Machine-learning estimates, not calculations

ML-HSE06 predicts that the nearest-neighbour pair of one F atom in place of a host O atom and an interstitial Cr atom in monoclinic HfO2 has a binding energy in the neutral charge state of 1.18 eV. estimated HSE06 predicts that the P_O-Zn_Zr complex in monoclinic ZrO2 has an energy lowering upon pairing, P_O(+7) + Zn_Zr(0) → P_O–Zn_Zr(+7) of 2.6 eV. ML-estimated HSE06 predicts that the first-neighbour pair formed by P at a site normally held by C and one Ga atom in place of a host C atom in 4H-SiC has a binding energy (positive if they attract) (between neutral defects) of 2.32 eV. ML-predicted HSE06 gives one Ge atom in place of a host Si atom immediately neighbouring Ca substituting for Si in α-quartz SiO2 a binding energy (positive if they attract) (Ca_Si(0) + Ge_Si(0) → Ca_Si–Ge_Si(0)) of 0.44 eV.